Surrogate-model predictions for possibly hypothetical materials (not simulated directly).

formula	functional	remark	result
junction between InP and In0.875Ga0.125P0.75Sb0.25, coherently strained to (001)-oriented InP	ML-HSE06 with spin–orbit coupling	this method failed a lab check	valence band discontinuity ΔEv (positive if higher in InP) -0.6 eV
Al0.875Ga0.125As/In0.375Al0.625P on In0.3125Ga0.6875Sb(001)	ML-HSE06 with spin–orbit coupling	this method failed a lab check	valence band discontinuity ΔEv (positive if higher in Al0.875Ga0.125As) 0.2 eV